Estimated by a model fitted to DFT

According to estimated HSE, the As–C complex (As_C–C_i) in 4H-carborundum in P6_3mc, no. 186 has an E_bind (positive = bound) for (As_C–C_i)′ formed from As_C• + C_i′′ of 1.04 eV.

At the ML-estimated HSE level, the As–N complex (As_O–N_O) in zincite (zinc(II) oxide) shows an E_bind (positive = bound) for neutral defects of 1 eV.

At the ML-HSE level, the Ti–Zn complex (Ti_Sc–Zn_Sc) in bixbyite scandium(III) oxide shows an E_bind (positive = bound) for (Ti_Sc–Zn_Sc)•• formed from Ti_Sc• + Zn_Sc• of 0.04 eV.

At the ML-predicted HSE level, the As–H complex (As_Zr–H_i) in hafnium zirconate in Pc, no. 7 (an ordered alloy) shows an E_bind (positive = bound) for (As_Zr–H_i)× formed from As_Zr′ + H_i• of 0.76 eV.

According to ML-predicted HSE, the Nb–vacancy complex (Nb_La–V_O) in hexagonal lanthanum(III) oxide has an E_bind (positive = bound) for (Nb_La–V_O)•••• formed from Nb_La•• + V_O•• of 0.19 eV.

According to ML-HSE, the C–Na complex (C_i–Na_i) in cubic diamond (carbon) has an E_bind (positive = bound) for (C_i–Na_i)× formed from C_i′ + Na_i• of 3.21 eV.

At the surrogate HSE level, the Ca–Ge complex (Ca_Si–Ge_Zr) in zircon-type ZrSiO4 shows an E_bind (positive = bound) for (Ca_Si–Ge_Zr)′′ formed from Ca_Si′′ + Ge_Zr× of 0.87 eV.

At the estimated HSE level, the Cd–Y complex (Cd_Ca–Y_Ca) in α-calcium difluoride shows an E_bind (positive = bound) for neutral defects of 0.99 eV.

At the surrogate HSE level, Be on Sr's site next to Mn on Sr's site in tetragonal SrTiO3 in I4/mcm shows an E_bind (positive = bound) for neutral defects of 0.09 eV.

According to ML-estimated HSE, the H–K complex (H_i–K_i) in zinc blende SiGe in F-43m, no. 216 (an ordered alloy) has an E_bind (positive = bound) for (H_i–K_i)× formed from H_i′ + K_i• of 0.7 eV.

At the ML-estimated HSE level, the C–Li complex (C_i–Li_i) in cubic yttrium(III) oxide shows an E_bind (positive = bound) for (C_i–Li_i)••••• formed from C_i•••• + Li_i• of -0.91 eV.

At the ML-estimated HSE level, the Re–Re complex (Re_Mo–Re_Mo) in molybdenite (molybdenum(IV) sulfide) in P6_3/mmc, no. 194 shows an E_bind (positive = bound) for Fermi level at the conduction band minimum of 0.26 eV.

At the ML-estimated HSE level, the Lu–Fe complex (Lu_In–Fe_i) in cubic indium sesquioxide shows an E_bind (positive = bound) for Fermi level at the conduction band minimum of 0.05 eV.

According to surrogate HSE, a substitutional Be impurity at the Sn site adjacent to a vanadium interstitial defect in rutile stannic oxide in P4_2/mnm, no. 136 has an E_bind (positive = bound) for Fermi level at the conduction band minimum of 2.98 eV.

At the surrogate HSE level, the Zn–Na complex (Zn_Al–Na_i) in w-aluminium nitride shows an E_bind (positive = bound) for Fermi level at the conduction band minimum of 0.76 eV.

According to ML-estimated HSE, the Sn–Li complex (Sn_Zr–Li_i) in monoclinic zirconium oxide in P2_1/c, no. 14 has an E_bind (positive = bound) for neutral defects of 1.09 eV.

At the ML-HSE level, the Ba–vacancy complex (Ba_Ga–V_As) in CuAu-I ordered InGaAs2 in P-4m2, no. 115 (an ordered alloy) shows an E_bind (positive = bound) for (Ba_Ga–V_As)× formed from Ba_Ga′ + V_As• of 1.24 eV.

At the ML-predicted HSE level, the N–N complex (N_Te–N_i) in zinc blende cadmium(II) telluride in F-43m, no. 216 shows an E_bind (positive = bound) for (N_Te–N_i)• formed from N_Te′ + N_i•• of 1.73 eV.

At the ML-estimated HSE level, a vacancy of Zn next to interstitial Na in ZnTe in F-43m shows an E_bind (positive = bound) for neutral defects of 2.59 eV.

According to ML-predicted HSE, the Ca–K complex (Ca_Al–K_i) in θ-aluminium oxide has an E_bind (positive = bound) for (Ca_Al–K_i)× formed from Ca_Al′ + K_i• of 0.76 eV.

According to ML-estimated HSE, the Sb–Se complex (Sb_Si–Se_Si) in elemental silicon-I has an E_bind (positive = bound) for neutral defects of 0.78 eV.

According to estimated HSE, the Mg–Cu complex (Mg_W–Cu_i) in 2H-tungsten(IV) selenide in P6_3/mmc, no. 194 has an E_bind (positive = bound) for neutral defects of 1.77 eV.

According to estimated HSE, the Ba–Sn complex (Ba_In–Sn_Ga) in indium gallium zinc oxide in P2/m, no. 10 (an ordered alloy) has an E_bind (positive = bound) for (Ba_In–Sn_Ga)× formed from Ba_In′ + Sn_Ga• of 0.3 eV.

At the ML-predicted HSE level, the C–F complex (C_O–F_O) in wurtzite beryllia shows an E_bind (positive = bound) for (C_O–F_O)× formed from C_O′ + F_O• of 1.2 eV.